URb6O6 (R-3, No. 148) was studied in ML-r2SCAN+rVV10, where its estimated minimum direct energy gap equals 2.34 eV.

In4Pd2MgAl (Amm2, No. 38) was studied in ML-r2SCAN meta-GGA, where its DOS(EF) equals 0.291 per eV per atom.

Rb6Ti2O7 (P21/c) was studied in ML-r2SCAN with spin–orbit coupling, where its SOC-induced valence-band spin splitting equals 0.00 meV.

Within ML-r2SCAN meta-GGA, Sr3Ga2GePd2Rh4 (Cmmm, No. 65) is found to have an imaginary dielectric function ε2 (interband only) at 1.25 eV of 26.5.